# Output of a DFT surrogate (not first-principles results)

According to ML-r2SCAN+rVV10 with HSE06 band edges, the BaO2 (001) (I4/mmm)/Bi2Te3 (0001) (R-3m) heterojunction, lattice match 2 has a VBM of BaO2 relative to Bi2Te3 of -0.43 eV.
According to ML-r2SCAN+rVV10, tetragonal Cd16Sb4P4BrCl7 (space group I-4m2, No. 119) has a shear modulus G of 10.6 GPa.
According to ML-r2SCAN+D3, amorphous Ge18Se16Si5Te61 (remark: a learned potential made the glass) has a predicted band gap (tail states excluded) of 1.08 eV.
At the ML-r2SCAN+rVV10 level, amorphous In3Se97 (remark: a learned potential made the glass) shows an energy of formation ΔEf of 0.05 eV atom⁻¹.
At the ML-r2SCAN with HSE06 band edges level, lithium at the strontium position in cubic Sr2NF (space group Fd-3m, No. 227) (in the growth that favours it most) (remark: further charges may be stable) shows a formation energy (EF = Eg/2) of 1.12 eV.
According to ML-r2SCAN+rVV10, V2GaC (0001) (P63/mmc) on a SrO (100) (Fm-3m) substrate (remark: this method failed a lab check) has an interface separation energy of 1.08 J/m^2.
At the ML-r2SCAN+rVV10 level, tetragonal BaScAl (space group P4/nmm, No. 129) shows a K0 of 28.1 GPa.
At the ML-r2SCAN+rVV10 level, amorphous Ga0.73Hf0.16Ta0.11O1.69 (remark: a learned potential made the glass) shows a ρ of 6.37 g/cc.